These calculated values have been blurred a little, so none is exact.

We report the approximate r2SCAN upper-bound estimate of the three-dimensional migration energy barrier for migration of the Si_Co–V_Co pair in hcp Co as about 0.6 eV.
Based on approximate r2SCAN, the upper-bound migration barrier for 2D percolation within the (1 0 0) plane for Sn_i diffusion in θ-Al2O3 (q = +4) (remark: r2SCAN's barrier changed by +0.51 eV from the smaller supercell to the larger, so it may not be converged in the cell's size; In r2SCAN a form with the displaced host atom further from the guest, or the host further rearranged, lies up to 0.4 eV below the lowest compact form; The r2SCAN search in 100 sites also met a path whose top is at only about 1.6 eV) is estimated at about 3.32 eV.
With approximate r2SCAN, the upper-bound estimate of the three-dimensional migration energy barrier for C_i diffusion in wurtzite AlN (q = +2) is about 1.99 eV.
The approximate r2SCAN prediction for the upper-bound estimate of the three-dimensional migration energy barrier of W_i diffusion in β-Ga2O3 (q = +6) (remark: r2SCAN's barrier changed by +0.30 eV from the smaller supercell to the larger, so it may not be converged in the cell's size; The r2SCAN search in 90 sites also met a path whose top is at only about 1.7 eV) is 5.0 eV.
The approximate r2SCAN upper-bound estimate of the three-dimensional migration energy barrier for Al_i diffusion in orthorhombic YF3 (q = +1) is about 1.2 eV.
The approximate r2SCAN functional places the upper-bound estimate of the three-dimensional migration energy barrier for Fe_i diffusion in monoclinic HfO2 (q = 0, unpaired electrons: 2) at about 2.4 eV.
The approximate r2SCAN functional places the upper-bound estimate of the three-dimensional migration energy barrier for Ta_i diffusion in ordered zinc-blende InGaAs2 (q = +2, unpaired electrons: 1) (remark: The search reached its limit of time before it had tried every likely hop, so a lower path is likelier than usual) at 0.88 eV.
In the approximate r2SCAN description of Ru migration by the interstitial mechanism in Al2O3 (C2/m, θ-phase, charge +1, unpaired electrons: 1), the upper-bound estimate of the three-dimensional migration energy barrier is 2.64 eV.
